Surrogate-model predictions for materials that may not exist (not simulated directly).

| compound | space group | theory | estimated band gap [eV] |
|---|---|---|---|
| AlCoPu | #189 | ML-r2SCAN | 0.00 |